the Hf4N(001) surface (P2/m) was studied in ML-DFT-r2SCAN, where its surface energy γ equals 2.10 J/m^2. Within ML-r²SCAN with HSE06 band edges, RuB2 deposited on 4H-SiC (0001) (remark: this method failed a lab check) is found to have an n-SBH of 1.57 eV. S and Se on each other's sites in RbRhSeS (R3m) (charge: 0) was studied in ML-DFT-r2SCAN, where its energy required to interchange two atoms on nearby lattice sites equals 0.04 eV. Within ML-r²SCAN+rVV10, the ZrBiTe(001) surface (P4/nmm) is found to have an electron work function of 4.45 eV.